These calculated values have been blurred a little, so none is exact.

Approximate HSE06 | S on N's site next to Zn on Ga's site in wurtzite GaN (P63mc) | binding energy (positive if they attract) (between neutral defects) | about 4.24 eV
The approximate HSE06 result for the binding energy (positive if they attract) (between neutral defects) of lanthanum-site yttrium next to lanthanum-site strontium (Y_La–Sr_La) in A-La2O3 is -0.14 eV.
With the approximate HSE06 functional, the binding energy (positive if they attract) (between neutral defects) for aluminum-site zinc next to aluminum-site gallium (Zn_Al–Ga_Al) in α-Al2O3 works out to about -0.17 eV.
We report the approximate HSE06 binding energy (positive if they attract) (between neutral defects) for zinc-site tin next to zinc-site indium (Sn_Zn–In_Zn) in wurtzite ZnO as about -0.1 eV.
For a system consisting of hafnium-site zirconium next to hafnium-site titanium (Zr_Hf–Ti_Hf) in Hf1 O2 (Pca21), the approximate HSE06 binding energy (positive if they attract) (between neutral defects) is -0.4 eV.
For gallium-site tin next to gallium-site germanium (Sn_Ga–Ge_Ga) in alpha-GaN, the binding energy (positive if they attract) (between neutral defects) expected from approximate HSE06 is about -0.46 eV.
As for a vacancy on the antimony sublattice next to a vacancy on the gallium sublattice (V_Sb–V_Ga) in zincblende GaSb (F-43m) (remark: v_Sb can rearrange into a lower defect), the binding energy (positive if they attract) (between neutral defects) with approximate HSE06 comes out at 2.3 eV.
